Estimated by a model fitted to DFT

formula  theory  work of separation [J/m²]
I4/mcm W5Si3(110) on Pm-3n Mo3Ga(110)  estimated r²SCAN+rVV10  5.3